ML-HSE06 + SOC gives the AlSb₀.₅As₀.₅/Al₀.₃₁₂₅Ga₀.₆₈₇₅As₀.₄₃₇₅Sb₀.₅₆₂₅ heterojunction, (001) orientation, at the in-plane lattice constant of In₀.₅₆₂₅Al₀.₄₃₇₅P (remark: this method failed a lab check) a band offset VBM(AlAs₀.₅Sb₀.₅) − VBM(Al₀.₃₁₂₅Ga₀.₆₈₇₅As₀.₄₃₇₅Sb₀.₅₆₂₅) of -0.41 eV.

ML-HSE06 + SOC gives the In₀.₁₂₅Ga₀.₈₇₅As₀.₀₆₂₅Sb₀.₉₃₇₅/In₀.₁₂₅Al₀.₅₆₂₅Ga₀.₃₁₂₅Sb heterojunction, (001) orientation, at the in-plane lattice constant of InAs₀.₆₂₅Sb₀.₃₇₅ (remark: this method failed a lab check) a band offset VBM(In₀.₁₂₅Ga₀.₈₇₅As₀.₀₆₂₅Sb₀.₉₃₇₅) − VBM(In₀.₁₂₅Al₀.₅₆₂₅Ga₀.₃₁₂₅Sb) of 0.28 eV.

ML-HSE06 + SOC gives the gallium arsenide/In₀.₆₂₅Al₀.₂₅Ga₀.₁₂₅As heterojunction, (001) orientation, at the in-plane lattice constant of InP (remark: this method failed a lab check) a band offset VBM(GaAs) − VBM(In₀.₆₂₅Al₀.₂₅Ga₀.₁₂₅As) of 0.27 eV.

ML-HSE06 + SOC predicts that In0.75Ga0.25As/In0.25Al0.75As0.25Sb0.75 on In0.25Al0.75As(001) (remark: this method failed a lab check) has a band offset VBM(In₀.₇₅Ga₀.₂₅As) − VBM(In₀.₂₅Al₀.₇₅As₀.₂₅Sb₀.₇₅) of -0.43 eV.

ML-HSE06 + SOC gives the indium arsenide/Cd₀.₈₇₅Mg₀.₁₂₅S₀.₈₁₂₅Te₀.₁₈₇₅ heterojunction, (001) orientation, at the in-plane lattice constant of AlAs₀.₅Sb₀.₅ (remark: this method failed a lab check) a band offset VBM(InAs) − VBM(Cd₀.₈₇₅Mg₀.₁₂₅S₀.₈₁₂₅Te₀.₁₈₇₅) of 0.97 eV.

ML-HSE06 + SOC predicts that the ZnSe₀.₈₁₂₅S₀.₁₈₇₅/In₀.₂₅Ga₀.₇₅As₀.₇₅P₀.₂₅ heterojunction, (001) orientation, at the in-plane lattice constant of ZnSe (remark: this method failed a lab check) has a band offset VBM(ZnS₀.₁₈₇₅Se₀.₈₁₂₅) − VBM(In₀.₂₅Ga₀.₇₅As₀.₇₅P₀.₂₅) of -0.93 eV.

ML-HSE06 + SOC predicts that the aluminum phosphide/Ga₀.₉₃₇₅Al₀.₀₆₂₅As heterojunction, (001) orientation, at the in-plane lattice constant of GaAs (remark: this method failed a lab check) has a band offset VBM(AlP) − VBM(Al₀.₀₆₂₅Ga₀.₉₃₇₅As) of -0.89 eV.

ML-HSE06 + SOC gives the AlP₀.₆₈₇₅As₀.₃₁₂₅/In₀.₃₁₂₅Al₀.₆₈₇₅As₀.₃₁₂₅P₀.₆₈₇₅ heterojunction, (001) orientation, at the in-plane lattice constant of GaAs (remark: this method failed a lab check) a band offset VBM(AlAs₀.₃₁₂₅P₀.₆₈₇₅) − VBM(In₀.₃₁₂₅Al₀.₆₈₇₅As₀.₃₁₂₅P₀.₆₈₇₅) of -0.12 eV.